Machine-learning estimates, not calculations

- tetragonal CuAu (001) on top of zircon-type HfSiO₄ (110): ML-estimated r²SCAN+rVV10 (remark: this method failed a lab check: work of separation) W_sep 1.18 J/m^2